A fitted model's guesses (not first-principles results).

amorphous C63Al25P12 oxide by ML-r²SCAN with HSE06's shift (remark: a learned potential made the glass; this method failed a lab check) => n(633 nm) 1.52
PtGeTe in P2₁ by ML-r2SCAN => electron m* (∥ c) 0.3 m_e
MgZn2SeO6 in C2/c by ML-r2SCAN => largest gap in the phonon spectrum 16 cm^-1
Ag5Co2F12 in C2/m by ML-r²SCAN+U => predicted band-gap deformation potential dE_g/d ln V 1.1 eV
VPd4Cu in Pmmm by ML-r2SCAN => Fermi-level density of states 0.6 per eV per atom
PbLa2B2O8 in P-1 by ML-r2SCAN => single-crystal elastic constant C12 82 GPa
ordered CaBr₀.₅Cl₁.₅ in C2/m by ML-HSE06 => predicted direct band gap 6.4 eV
Nb2PtCl in Cmcm by ML-r2SCAN => V/N 19 Å³/atom